Task: estimate the ML-r2SCAN result for Zr5RuIn4 (P4/mmm).
Answer: plasma frequency 3.6 eV

Q: What does ML-r2SCAN give for AgZn2Al (R3m)?
A: The plasma frequency is 8.3 eV.

Q: What does ML-r2SCAN give for Y4Cu2PdPt2 (I4/mmm, no. 139)?
A: The plasma frequency is 4.7 eV.

Q: What does ML-r2SCAN give for Pt2MoAl (I4/mmm, no. 139)?
A: The plasma frequency is 4.4 eV.